A fitted model's guesses for real and hypothetical materials.

Within ML-r²SCAN+rVV10, RbGaS2 (C2/c) (evaluated at temperature T = 300 K) is found to have a lattice thermal conductivity κl in the absence of isotopic disorder of 1.65 W/(m K).